# Neural-network predictions for known or invented materials (not calculations)

- C14H20O3 (space group P-1, No. 2): ML-r²SCAN+rVV10 hole effective mass mp* 11.3 mₑ
- barium cobalt fluoride (Ba2CoF6) (space group I4/mmm, No. 139): ML-r²SCAN+U hole effective mass mp* 31.0 mₑ
- Cs2CaSnBr6 (space group Cm): ML-r²SCAN+rVV10 hole effective mass mp* 0.80 mₑ
- AsNbO4 (space group P-1, No. 2): ML-DFT (r2SCAN) hole effective mass mp* 2.48 mₑ
- BiCl2I (space group C2/m, No. 12): ML-r²SCAN+rVV10 hole effective mass mp* 2.00 mₑ
- RhO(OH) (space group Pmn21): ML-DFT (r2SCAN) hole effective mass mp* 2.31 mₑ
- AsSe3Tl3 (space group P213, No. 198): ML-r²SCAN+rVV10 hole effective mass mp* 1.15 mₑ
- RbCr5Se8 (space group C2/m): ML-DFT (r2SCAN) hole effective mass mp* 1.24 mₑ
- strontium gadolinium copper selenide (SrGdCuSe3) (space group Cmcm, No. 63): ML-DFT (r2SCAN) hole effective mass mp* 0.97 mₑ
- As3CoK3Pd2S12 (space group P-1, No. 2): ML-HSE06 with spin-orbit coupling where it matters, averaged at 300 K, over all directions ⟨mh*⟩ (HSE06) 5.5 mₑ
- Ga3IrLiP3Se3 (space group P-1, No. 2): ML-DFT (r2SCAN) hole effective mass mp* 0.76 mₑ
- BrClSc2Te2 (space group Pmm2, No. 25): ML-r²SCAN+rVV10 hole effective mass mp* 0.34 mₑ
- MnZn2Ge4O11 (space group Cmcm): ML-r²SCAN+U hole effective mass mp* 14.5 mₑ
- scandium indium rhodium sulfide (ScIn2RhS6) (space group R3, No. 146): ML-DFT (r2SCAN) hole effective mass mp* 1.59 mₑ
- Cl4Ge3H12I8Li4P4Sn (space group P1, No. 1): ML-HSE06 with spin-orbit coupling where it matters, averaged at 300 K, over all directions ⟨mh*⟩ (HSE06) 0.52 mₑ
- FrRbCu2Te2 (space group Cm), carriers: holes: ML-HSE06 with spin-orbit coupling where it matters, averaged at 300 K, over all directions ⟨mh*⟩ (HSE06) 0.43 mₑ